Calculated results with some random noise added

Calculations on Nb on the Hf sublattice in the first coordination shell of an extra H atom between lattice sites in monoclinic HfO2 with approximate HSE06 yield an energy gain upon Nb_Hf(0) + H_i(+1) → Nb_Hf–H_i(+1) of -0.07 eV.
With approximate HSE06, we obtain for a complex of substitutional C on the O sublattice and a Ge_Al substitution in α-Al2O3 (remark: C_O–Ge_Al(+4) may not be converged; the host may rearrange around C_O–Ge_Al(+4)) a pair binding energy at total charge +4 of -0.91 eV.